Estimated by a model fitted to DFT

With ML-estimated r²SCAN+rVV10, we obtain for FeAs2(001) deposited on Rb2PtCl6(111) a work of separation of 0.72 J/m².

With ML-estimated r²SCAN+rVV10, we obtain for cubic CdSe(110) deposited on BaZrO3(110) a work of separation of 1.05 J/m².

Calculations on CuInSe2(103) deposited on InGaAs2(100) [zincblende (110)] with ML-estimated r²SCAN+rVV10 yield a work of separation of 0.8 J/m².

With ML-estimated r²SCAN+rVV10, we obtain for Ta2C(01-11) deposited on Cu6Sn5(100) a work of separation of 2.64 J/m².

With ML-estimated r²SCAN+rVV10, we obtain for rhombohedral MoS2(0001) deposited on cubic PbTiO3(110) a work of separation of 0.34 J/m².

Calculations on CrB4(101) deposited on TaIr3(100) with ML-estimated r²SCAN+rVV10 yield a work of separation of 5.45 J/m².

With ML-estimated r²SCAN+rVV10, we obtain for LaSb(100) deposited on HfW2(111) a work of separation of 2.53 J/m².

With ML-estimated r²SCAN+rVV10, we obtain for P63/mcm Ti5Si3(10-10) on Pnma Sr3SiO(010) (remark: this method failed a lab check: work of separation) a work of separation of 1.62 J/m².

Calculations on ZrTe2(0001) deposited on cubic CdS(111)A with ML-estimated r²SCAN+rVV10 (remark: this method failed a lab check: work of separation) yield a work of separation of 0.4 J/m².

Calculations on Au(111) deposited on Ba2Nb5O9(001) with ML-estimated r²SCAN+rVV10 yield a work of separation of 1.61 J/m².

With ML-estimated r²SCAN+rVV10, we obtain for Cmcm CaTi2O4(001) on Pm-3m AuZn(100) a work of separation of 1.73 J/m².

With ML-estimated r²SCAN+rVV10, we obtain for Fe(111) deposited on TiSi2(010) (Cmcm) a work of separation of 4.66 J/m².

With ML-estimated r²SCAN+rVV10, we obtain for Ir3Ge7(100) deposited on K2HgO2(001) (remark: this method failed a lab check: work of separation) a work of separation of 0.63 J/m².

Calculations on Os(10-10) deposited on YCuS2(100) with ML-estimated r²SCAN+rVV10 (remark: this method failed a lab check: work of separation) yield a work of separation of 1.78 J/m².

With ML-estimated r²SCAN+rVV10, we obtain for Pm-3m SrHg(100) on R-3m MoB2(01-12) a work of separation of 2.15 J/m².

Calculations on NdRhO3(001) deposited on LaRhO3(001) with ML-estimated r²SCAN+rVV10 yield a work of separation of 3.3 J/m².